This document contains no calculations or measurements, only machine-learned estimates of what each named method would give. Some random noise has been added.

In the case of a single Ru interstitial at the NbSi2/Ge(110) interface (remark: an idealized interface), the segregation energy per atom (most stable interface position minus a position inside the semiconductor) from surrogate DFT (r2SCAN) is about -3.14 eV.
[surrogate DFT (r2SCAN)] The relaxed work of separation for Nb(110) bonded to MgO(001) with N impurities at 4.3e14 cm⁻² in between (remark: not checked against measurements) is about 0.5 J/m^2.
The entry for a complex of an O interstitial defect and a Ta interstitial defect in tungstenite (S2W) (P63/mmc) records the surrogate hybrid DFT (HSE06) binding energy (positive if they attract) (between neutral defects) as 1.84 eV.
For As substituting for Ge at the junction of TiC (rock salt) and Ge(111) (remark: an idealized interface), surrogate DFT (r2SCAN) gives the segregation energy (energy change on moving the dopant from inside the semiconductor to its most stable interface site) as about -1.5 eV.
For the E_b (neutral pair from neutral constituents, positive = bound) of the (N_{i} + Nb_{Ge}) complex in zinc blende SiGe (compositionally ordered alloy), surrogate hybrid DFT (HSE06) yields 2.6 eV.
For Ni(001) on rutile-type TiO2(110) with an amount of C equivalent to 0.85 ML trapped beneath the film (remark: not checked against measurements), the work of separation (relaxed separated slabs minus the joined interface, per unit area, with the impurity on its preferred side) at the surrogate DFT (r2SCAN) level of theory is 0.6 J/m^2.
Density functional theory with surrogate DFT (r2SCAN) puts the interface segregation energy (lowest-energy interface site minus semiconductor bulk site) for a single Li interstitial at the plane of contact between EuSi2 (ThSi2 type) and Si(001) (remark: an idealized interface) at -0.9 eV.
The surrogate hybrid DFT (HSE06) interstitial trapping energy (energy before capture minus energy after, neutral charge states throughout) for a monovacancy with three B substituted in its first shell in diamond-cubic Ge with an extra Pt atom between lattice sites attached is 3.8 eV.
The surrogate hybrid DFT (HSE06) result for the stepwise interstitial binding energy of interstitial S added to a vacancy decorated with one Zn on adjacent substitutional sites in diamond cubic elemental silicon (remark: all defects neutral) is 6.0 eV.
For the relaxed separation work for an overlayer of Au(001) on W2C(101) with 10.6 Al atoms per square nanometre at the buried interface (remark: this method has passed no lab check, and failed one on pairs that react), the surrogate r2SCAN+rVV10 value is about 3.35 J/m^2.
Going by surrogate hybrid DFT (HSE06), the total vacancy-dopant binding energy for a vacancy decorated with four P on adjacent substitutional sites in diamond-cubic Ge (Fd-3m) (remark: all defects neutral) should be 5.8 eV.
